Crystal; Functional; Remark; Ec(second layer) - Ec(first layer) [eV]
PbZrO3/Ba0.5Sr0.5Zr0.25Sn0.75O3 interface, coherently strained to (001)-oriented Sr0.5Ca0.5TiO3; an ML model of a dielectric-dependent hybrid with spin–orbit coupling; this method failed a lab check; 0.8
LaAl0.25Ga0.75O3/BiAlO3 interface, coherently strained to (001)-oriented CaTiO3; an ML model of a dielectric-dependent hybrid with spin–orbit coupling; this method failed a lab check; -2.0
β-Al0.25In0.5Ga1.25O3/β-Al0.5In0.5GaO3 on β-Al0.5Ga1.5O3(001); an ML model of a dielectric-dependent hybrid with spin–orbit coupling; this method failed a lab check; 0.2
K0.5Na0.5NbO3/PbHf0.75Ti0.25O3 interface, coherently strained to (001)-oriented BaTiS3; an ML model of a dielectric-dependent hybrid with spin–orbit coupling; this method failed a lab check; 1.0
LaSc0.75In0.25O3/PbTiO3 interface, coherently strained to (001)-oriented SrSnO3; an ML model of a dielectric-dependent hybrid with spin–orbit coupling; this method failed a lab check; -3.0
La0.5Bi0.5ScO3/La0.5Y0.5ScO3 interface, coherently strained to (001)-oriented K0.5Ag0.5TaO3; an ML model of a dielectric-dependent hybrid with spin–orbit coupling; this method failed a lab check; 1.7
PbHfO3/SrTi0.75Ge0.25O3 interface, coherently strained to (001)-oriented NaTa0.25Nb0.75O3; an ML model of a dielectric-dependent hybrid with spin–orbit coupling; this method failed a lab check; -0.1
BaTiO3/Sr0.5Ca0.5Sn0.25Ti0.75O3 interface, coherently strained to (001)-oriented BaTiO3; an ML model of a dielectric-dependent hybrid with spin–orbit coupling; this method failed a lab check; 0.3
AgNbO3/KTaO3 interface, coherently strained to (001)-oriented BiSc0.25In0.75O3; an ML model of a dielectric-dependent hybrid with spin–orbit coupling; this method failed a lab check; 0.6
SrTiO3/SrZr0.25Ti0.75O3 interface, coherently strained to (001)-oriented K0.5Ag0.5Ta0.25Nb0.75O3; an ML model of a dielectric-dependent hybrid with spin–orbit coupling; this method failed a lab check; 0.0
Ba0.5Sr0.5Zr0.25Hf0.75O3/SrHfO3 interface, coherently strained to (001)-oriented LaScO3; an ML model of a dielectric-dependent hybrid with spin–orbit coupling; this method failed a lab check; 0.5
K0.5Na0.5Ta0.25Nb0.75O3/KNbO3 interface, coherently strained to (001)-oriented K0.5Na0.5Ta0.25Nb0.75O3; an ML model of a dielectric-dependent hybrid with spin–orbit coupling; this method failed a lab check; -0.2
KTa0.25Nb0.75O3/Ba0.5Ca0.5Zr0.25Hf0.75O3 interface, coherently strained to (001)-oriented PbTiO3; an ML model of a dielectric-dependent hybrid with spin–orbit coupling; this method failed a lab check; 2.6
PbZrO3/LaScO3 on KTaO3(001); an ML model of a dielectric-dependent hybrid with spin–orbit coupling; this method failed a lab check; 2.3
BaTi0.5Ge0.5O3/K0.5Ag0.5TaO3 interface, coherently strained to (001)-oriented SrTiO3; an ML model of a dielectric-dependent hybrid with spin–orbit coupling; this method failed a lab check; -0.8
BiLuO3/SrHf0.5Ti0.5O3 on Sr0.5Pb0.5Hf0.5Sn0.5O3(001); an ML model of a dielectric-dependent hybrid with spin–orbit coupling; this method failed a lab check; -0.1